Estimates for ideal, clean interfaces

| formula | theory | remark | work per unit area to separate the interface into two free surfaces [J m-2] |
|---|---|---|---|
| Pnma NiSi(001) on P63/mmc WS2(0001) | ML-predicted r²SCAN+rVV10 | this method failed a lab check: work of separation | 0.6 |